Estimates, from a fitted model

For each compound: ML-estimated bulk modulus K [gigapascals]; ML-estimated heat of formation [eV atom⁻¹]; ML-estimated melting temperature [K]
Ge0.93Sn0.07 (Fd-3m, No. 227), 71, -0.01, 918
Ru2N, 307, 0.14, 1728
AgGa0.85Al0.15S2, 67, -0.68, 1226
NdP3, 70, -0.91, 1512
Hf2C3, 239, -0.67, 3181
Ta0.8Mo0.2C0.994, 339, -0.64, 3588
Ga0.85Al0.15TaO4, 218, -2.82, 1741
Na0.9Ag0.1, 10.4, 0.03, 443
Mo3Sb5.52Te1.48, 111, -0.16, 1492
MgV2C (P6_3/mmc, No. 194), 145, -0.38, 1996
Al0.6Pt3.4 (Pm-3m, No. 221), 263, -0.40, 1741
SrLaF5, 79, -4.35, 1380
Cu0.81Ag0.19, 132, 0.03, 1197
Ni2C0.73Mo3N0.27, 328, -0.15, 1818
PtScO4, 218, -1.99, 1845
Mg4Ti2Fe2Mo3O16, 149, -2.56, 1652
TiRbSbO5, 96, -2.41, 1509
Ga2Te4Pb, 24.7, -0.43, 970
GeMo6S8, 85, -0.71, 1513
EuBr2, 28.8, -2.38, 1044
PdDySb, 97, -1.21, 1781
ErAsO4, 144, -2.72, 1948
PCu, 99, -0.13, 976
Sr2AlCu4O8, 113, -1.90, 1553
CoF4, 17.5, -1.63, 373
GaNa, 31.5, -0.17, 739
Co2Mg3Y4, 53, -0.19, 997
Mg0.2Ni0.8O, 183, -1.63, 2234
GaW4S8, 113, -0.82, 1740
Au5Gd, 124, -0.39, 1447
In0.539Nb2.76V0.24Te4, 74, -0.54, 1590
Cu4LiSb12, 61, -0.08, 755